# Learned estimates of DFT results

tetragonal MnWMoO₆ (P4₂nm) by ML-HSE06 hybrid DFT -> predicted smallest direct band-gap energy E_g,dir 1.33 eV
trigonal SrSiTeO₆ (P312) by ML-r2SCAN+rVV10 -> predicted smallest direct band-gap energy E_g,dir 4.52 eV
triclinic Ba₈Sr₇MoO₄(O₂)₁₄ (P1) by ML-r2SCAN meta-GGA -> predicted smallest direct band-gap energy E_g,dir 1.89 eV
trigonal TlAgFe₂O₄ (P3m1) by ML-HSE06 hybrid DFT -> predicted smallest direct band-gap energy E_g,dir 2.70 eV
Rb2HgRuO4 (I-4) by ML-HSE06 hybrid DFT -> predicted smallest direct band-gap energy E_g,dir 2.32 eV
monoclinic Na₂PaAlBr₇Cl₃ (Pm) by ML-r2SCANh -> predicted smallest direct band-gap energy E_g,dir 3.03 eV
BaCaAlF7 (P2/c) by ML-HSE06 hybrid DFT -> predicted smallest direct band-gap energy E_g,dir 9.45 eV
monoclinic SrLaTaVO₆ (Pc) by ML-r2SCAN+U -> predicted smallest direct band-gap energy E_g,dir 1.70 eV
orthorhombic Ni₂CdO₃ (Cmc2₁) by ML-HSE06 hybrid DFT -> predicted smallest direct band-gap energy E_g,dir 2.02 eV
orthorhombic Rb₂NiSb₂ (Cmcm) by ML-HSE06 hybrid DFT -> predicted smallest direct band-gap energy E_g,dir 1.38 eV
tetragonal Ba₂BiAgSe₄ (I-4m2) by ML-r2SCAN+rVV10 -> predicted smallest direct band-gap energy E_g,dir 0.75 eV
monoclinic NaPdO(PO₄) (C2/c) by ML-r2SCAN+rVV10 -> predicted smallest direct band-gap energy E_g,dir 0.58 eV
monoclinic Cs₃IrF₆ (P2₁/c) by ML-HSE06 hybrid DFT -> predicted smallest direct band-gap energy E_g,dir 4.56 eV
orthorhombic Sb₃AsN₄ (Cmcm) by ML-r2SCAN meta-GGA -> predicted smallest direct band-gap energy E_g,dir 0.88 eV
SiOSe (Pnma) by ML-rev-vdW-DF2 -> predicted smallest direct band-gap energy E_g,dir 3.02 eV
orthorhombic Ho₄FeSnS₉ (Aea2) by ML-HSE06 hybrid DFT (remark: 4f levels left out) -> predicted smallest direct band-gap energy E_g,dir 2.42 eV
Li4CNBr2 (Immm) by ML-HSE06 hybrid DFT -> predicted smallest direct band-gap energy E_g,dir 4.23 eV
hexagonal SrCa₂GeKrF₄ (P6₃/mmc) by ML-HSE06 hybrid DFT -> predicted smallest direct band-gap energy E_g,dir 2.21 eV
monoclinic Li₂AgCl₃ (C2/m) by ML-HSE06 hybrid DFT -> predicted smallest direct band-gap energy E_g,dir 4.75 eV
cubic Os(SiH₄)₃ (Fm-3c) by ML-r2SCAN meta-GGA -> predicted smallest direct band-gap energy E_g,dir 3.46 eV
monoclinic Ca₃MgSi₂O₈ (P2₁/c) by ML-HSE06 hybrid DFT -> predicted smallest direct band-gap energy E_g,dir 6.85 eV
triclinic Ba₄(HF₂)(TaF₆)₃F₄ (P-1) by ML-r2SCAN meta-GGA -> predicted smallest direct band-gap energy E_g,dir 6.20 eV
BeGeTe2 (R3m) by ML-r2SCAN meta-GGA -> predicted smallest direct band-gap energy E_g,dir 1.43 eV
triclinic ordered Mg₀.₇₅Hg₀.₂₅S (P-1) by ML-HSE06 hybrid DFT -> predicted smallest direct band-gap energy E_g,dir 2.88 eV